{"compound": "Ag1 Ge1 S3 Sc1", "space_group": "Pnma, no. 62", "method": "ML-r2SCAN", "hole effective mass [mₑ]": 1.0}
{"compound": "B41 Si15", "space_group": "P1, no. 1", "method": "ML-r2SCAN+D4", "E_form [eV atom⁻¹]": 0.0}
{"compound": "Ba1 Sc3 Zr2", "space_group": "Cmcm, no. 63", "method": "ML-r2SCAN", "E_form [eV atom⁻¹]": 0.1}
{"compound": "Ba3 I3 N3 O9 Pb5 Zr2", "space_group": "C2, no. 5", "method": "ML-r2SCAN", "average electron effective mass [mₑ]": 0.6}
{"compound": "Br6 Ga2 K1 U1", "space_group": "R3, no. 146", "method": "ML-HSE06", "predicted E_gap [eV]": 3.2}
{"compound": "Pb (111)–IrO₂ (110) (rutile type) interface", "method": "ML-r2SCAN+rVV10", "remark": "this method failed a lab check", "W_sep [J/m^2]": 1.9}
{"compound": "Cd7I12", "space_group": "P2/m", "method": "ML-r2SCAN+rVV10", "average electron effective mass [mₑ]": 0.4}
{"compound": "amorphous Al63Hf31La6 oxide", "method": "ML-r2SCAN+rVV10", "remark": "a learned potential made the glass", "Young modulus [GPa]": 144}
{"compound": "Al5 Cu3 In10 S21 Te3", "space_group": "Fmmm, no. 69", "method": "ML-r2SCAN and r2SCAN+rVV10", "static ε_r": 14}
{"compound": "Ag3 Al4 Cu21 Zn8", "space_group": "Imm2, no. 44", "system": "(010)-oriented surface", "method": "ML-r2SCAN", "work function Φ [eV]": 4.6}
{"compound": "Sr3Cr2MoO9", "space_group": "P63/mmc", "system": "(10-10) surface, from the bulk band edges", "method": "ML-r2SCAN+U", "ionization potential [eV]": 4.7}
{"compound": "Co3 O5 Zr1", "space_group": "P2₁/m, no. 11", "system": "at T = 300 K", "method": "ML-r2SCAN+U", "isotopically pure κ_ph [W m-1 K-1]": 5}